# Neural-network predictions for known or invented materials

We ran ML-r2SCAN+rVV10 on monolayer BiOBr on Pd(110) and found that its unrelaxed work of separation W_sep is 0.8 J/m^2. We ran ML-r2SCAN+rVV10 with HSE06 band edges on PdSe₂ monolayer in contact with TiS₂ (remark: this method failed a lab check) and found that its Schottky barrier Φn is 1.8 eV. When the interface between Sb(0001) and bixbyite-structured Sc₂O₃(110) is calculated with ML-r2SCAN+rVV10 with HSE06 band edges, the Schottky barrier Φn is 3.2 eV. When a (211) slab of cubic Tl₄SrU₃O₁₂ (#229) (from the bulk band edges) is calculated with ML-hybrid DFT (HSE06), the ionization energy is 6.0 eV. When the CdS/AlP₀.₃₁₂₅Sb₀.₆₈₇₅ heterojunction on InP(001) is calculated with ML-HSE06 + spin-orbit coupling (remark: this method failed a lab check), the conduction band discontinuity ΔEc (positive if higher in AlP₀.₃₁₂₅Sb₀.₆₈₇₅) is 0.9 eV. We ran ML-r2SCAN with HSE06 band edges on a Si atom occupying a Ga lattice site (SiGa) in orthorhombic silver gallium sulfide (remark: further charges may be stable) and found that its (+/0) defect level above the top of the valence band is 2.4 eV. When tetragonal ScRe₄Ge₂ (#136) is calculated with ML-hybrid DFT (HSE06), the estimated bandgap energy is 0.0 eV. We ran ML-DFT (r2SCAN) on orthorhombic Cs₂Er₇Si₈Os₁₄C₇ (#63) and found that its shear modulus of elasticity is 53 GPa.